# Learned estimates of DFT results for real and hypothetical materials (not first-principles results)

ML-r²SCAN+rVV10 run on Bi₂Y₁₀Sr₃Se₃S₉ [C2/m] finished: width of hyperbolic range = 0.000 eV
ML-r2SCAN meta-GGA run on Bi3BO6 [Cmc21] finished: estimated least direct gap = 3.03 eV
ML-r2SCAN meta-GGA run on Ca2Ni3Ge5 [Ibam] finished: daylight through a 10 nm film = 33.2 %
ML-r²SCAN+rVV10 run on AlBiSr₂S₅ [Cmc2₁] finished: hydrostatic bulk modulus = 49 GPa
ML-r2SCAN meta-GGA run on ZnRu₂La₂ [C2/c] finished: transverse sound speed = 1.72 km/s
ML-r²SCAN+rVV10 run on Be₄MgSe₅ [R3m], at T = 300 K finished: lattice thermal diffusivity = 15.8 mm²/s
ML-r²SCAN+rVV10 run on C₁₀H₁₀Br₂O₃ [P1̄] finished: estimated gap slope with log volume = 1.16 eV
ML-r2SCAN meta-GGA run on GaInMg₂O₅ [Cmc2₁] finished: largest shear thickness coupling k2 = 3.4 %
ML-r²SCAN with HSE06 band edges run on ZrSiO₄ (zirconium orthosilicate) [I4₁/a], substitutional Ce impurity at the Zr site, under the most favorable growth conditions for the defect (remark: further charges may be stable) finished: formation energy with Fermi level at valence band top (charge 0) = 1.15 eV
ML-r2SCAN meta-GGA run on Cr₇Al₆TaMg₂Sr₄ [P31m] finished: states at the Fermi level = 0.379 per eV per atom
ML-r2SCAN meta-GGA run on Al₂SnCo [Fm3̄m] finished: log moment slope with log volume = 3.49
ML-r2SCAN meta-GGA run on NbBi₃O₇ [P1̄] finished: estimated band gap with spin-orbit coupling = 2.49 eV